Q: What does ML-r²SCAN+rVV10 give for Os(0001) on Ti-ended Ti2AlC(0001) (211 MAX structure) (remark: this method failed a lab check)?
A: The work of separation W_sep is 6.13 J m⁻².